1. zirconium in titanium at 900 K: ML-r2SCAN free energy change per solute atom on segregation from the bulk to grain boundaries -0.16 eV
2. Th₂Zr (I4/mcm, No. 140): ML-PBEsol + spin-orbit coupling ρ(300 K) 47 μΩ cm
3. C2H2N4O3 (P21/c): ML-r2SCAN+rVV10 effective mass of electrons 9.1 m_e
4. La2SnO2Se3 (Pnma), Sb on Sn's site: ML-HSE06 (remark: further charges may be stable) E(0/−) - E_VBM 1.29 eV